Estimated by a model fitted to DFT

## corundum (Al2O3), Te_O-O_i pair
ML-estimated HSE06 results
remark: shallow levels aren't counted
transition level above valence band (+2/+1): 2.08 eV

## monoclinic HfO2, Be at a site normally held by Hf immediately neighbouring a single Sn atom replacing Hf
estimated HSE06 results
remark: shallow levels aren't counted
+1/0 ionization level above the VBM: 0.73 eV